Surrogate-model predictions

ML-estimated HSE06 predicts that the O_C–Cl_Si center in 4H-silicon carbide (space group P63mc, #186) has a complex binding energy for (Cl_Si-O_C)[−] formed from Cl_Si[−] + O_C[0] (> 0 is attractive) of 3.41 eV.
ML-predicted HSE06 gives the V_B–Te_As center in zinc-blende boron arsenide a complex binding energy for (Te_As-V_B)[0] formed from Te_As[+] + V_B[−] (> 0 is attractive) of 1.62 eV.
ML-predicted HSE06 predicts that the Ti_i–Cu_i center in anatase titania (space group I41/amd, #141) has a complex binding energy for neutral defects (> 0 is attractive) of 0.16 eV.
ML-predicted HSE06 predicts that the P_O–P_Hf center in monoclinic hafnium dioxide (space group P21/c, #14) has a complex binding energy for neutral defects (> 0 is attractive) of 4.12 eV.
ML-HSE06 gives La on Al's site next to Ta on Al's site in α-Al2O3 (space group R-3c) (remark: shallow levels aren't counted) a charge-state transition level (3+/2+) under the CBM of 7.99 eV.
ML-estimated HSE06 gives the P_Y–Mg_Y center in cubic yttrium(III) oxide (space group Ia-3, #206) a complex binding energy for (Mg_Y-P_Y)[3−] formed from Mg_Y[−] + P_Y[2−] (> 0 is attractive) of -0.04 eV.
ML-HSE06 gives Sc on Ga's site next to interstitial Mn in zinc-blende GaAs (space group F-43m) (remark: shallow levels aren't counted) a charge-state transition level (2+/+) referenced to the VBM of 0.34 eV.
ML-predicted HSE06 predicts that the P_O–Ba_Si center in sinoite (disilicon dinitride oxide) (remark: shallow levels aren't counted) has a charge-state transition level (0/−) referenced to the VBM of 2.87 eV.
ML-estimated HSE06 gives C on O's site next to K on Zn's site in zincite (ZnO) (remark: shallow levels aren't counted) a charge-state transition level (4+/3+) referenced to the VBM of 0.63 eV.
estimated HSE06 gives the Na_i–Li_Ga center in monoclinic gallia a complex binding energy for E_F at midgap (> 0 is attractive) of 1.63 eV.
ML-predicted HSE06 predicts that the P_In–Mg_In center in bixbyite indium sesquioxide (space group Ia-3, #206) has a complex binding energy for neutral defects (> 0 is attractive) of 2.73 eV.
estimated r²SCAN predicts that C_i migration in germanium oxide (space group P3121, #152) (α-quartz, 4+ charge state) has a migration barrier of 1.32 eV.
ML-estimated HSE06 predicts that Sb on Sn's site next to Sc on Sn's site in rutile SnO2 (space group P42/mnm) has a complex binding energy for E_F at the VBM (> 0 is attractive) of -0.08 eV.
estimated HSE06 predicts that the Na_Si–Ca_Si center in alpha-quartz silicon dioxide (space group P3221, #154) (remark: shallow levels aren't counted) has a charge-state transition level (4−/5−) under the CBM of 2.58 eV.
estimated HSE06 gives the V_Te–As_Te center in zinc telluride a complex binding energy for E_F at the CBM (> 0 is attractive) of 0.25 eV.
estimated HSE06 predicts that the F_i–Mg_Si center in silicon (remark: shallow levels aren't counted) has a charge-state transition level (+/0) under the CBM of 0.78 eV.
ML-HSE06 predicts that the Mn_Al–Li_Al center in aluminum nitride (remark: shallow levels aren't counted) has a charge-state transition level (−/2−) referenced to the VBM of 2.42 eV.
ML-HSE06 predicts that the Ta_In–N_P center in indium(III) phosphide has a complex binding energy for E_F at the CBM (> 0 is attractive) of 0.34 eV.
estimated r²SCAN predicts that vanadium migration by the interstitial mechanism in Y3Al5O12 (space group Ia-3d) (garnet, charge +5) has a migration barrier of 1.48 eV.
estimated HSE06 gives the F_i–La_Hf center in ordered Hf0.5Zr0.5O2 (space group Pc, #7) (modeled as an ordered alloy) (remark: shallow levels aren't counted) a charge-state transition level (+/0) referenced to the VBM of 0.6 eV.
estimated r²SCAN gives Ni migration by the interstitial mechanism in WSe2 (space group P63/mmc) (bulk 2H, charge +2) a migration barrier of 1.17 eV.
ML-HSE06 predicts that the H_i–Fe_i center in carbon (space group Fd-3m, #227) has a complex binding energy for (Fe_i-H_i)[−] formed from Fe_i[0] + H_i[−] (> 0 is attractive) of 1.47 eV.
ML-predicted HSE06 predicts that the F_i–Ga_La center in rhombohedral lanthanum aluminum oxide has a complex binding energy for (Ga_La-F_i)[−] formed from Ga_La[0] + F_i[−] (> 0 is attractive) of 0.53 eV.
ML-r²SCAN gives diffusion of Ga-site Hf via Ga vacancies in gallium antimonide (2+ charge state) a migration barrier of 1.79 eV.